Estimates, from a fitted model

compound | ML-estimated Debye temperature [K]
Mo₃As₇ = 411
tetragonal Pt₃YAs (space group P4/nmm) = 217
NbP₂Rh₂ = 377
bromine trichloride = 140
Sn₆CdZn₆ = 217
YNb₀.₇₅Pt₀.₂₅Cd = 248
Ir₂Ni₂CaZn = 315
hexagonal Hf₆YbSi₆ (space group P6/mmm) = 379